Predictions of a model fitted to DFT for materials that may not exist:

We ran ML-r²SCAN+rVV10 on the (001) surface of triclinic Ge2CSeO4 (space group P-1) and found that its surface energy is 0.13 J/m².